Properties predicted by machine learning:

We ran ML-r²SCAN+rVV10 on ordered Zr₀.₅Ti₀.₅S₂ [P2/m] and found that its estimated VBM–CBM gap is 0.43 eV.
When hexagonal MoSe₂ (0001) covered by yellow TlI (001) is calculated with ML-r²SCAN+rVV10 with HSE06 band edges, the valence band discontinuity ΔE_v (positive if higher in TlI) is -0.21 eV.
We ran ML-r2SCAN on Ti₃Mn₄Cd₂Mo₃O₁₈ [C2/m] and found that its estimated VBM–CBM gap is 0.64 eV.
When amorphous Si96Sr2Al2 oxynitride with 31% N is calculated with ML-r2SCAN (remark: a learned potential made the glass), the estimated electronic band gap taking tail states into account is 3.68 eV.
We ran ML-r2SCAN on La3IrGa3Si2 [P-62m] and found that its bulk modulus B is 83 GPa.
When Ba₅ZnCd₄SnS₁₁ [Pm] is calculated with ML-HSE06, the ε_inf is 5.43.
We ran ML-LDA on a neutral Al vacancy in V8AlC4 [C2/m] (Al-rich) and found that its E_f is 3.50 eV.
When the SmGa₂O₄Cl(011) surface [P2₁] is calculated with ML-r²SCAN+rVV10, the surface energy per unit area is 1.12 J/m².
When the (11-1) surface of MgFeSn2O6 [P1] (from the bulk band edges) is calculated with ML-HSE06, the E_vac − E_VBM is 5.82 eV.
When Se diffusing interstitially in PdSiSe₃ [P4/m] (path: the easiest) is calculated with ML-r²SCAN+rVV10 on a learned potential's paths, the E_mig is 0.56 eV.
When Al2Zn3SeO8 [Cmm2] is calculated with ML-r2SCAN, the elastic shear modulus is 66 GPa.
We ran ML-r²SCAN+rVV10 on the Ti₃Sn(111) surface [Pm3̄n] and found that its electron work function is 3.83 eV.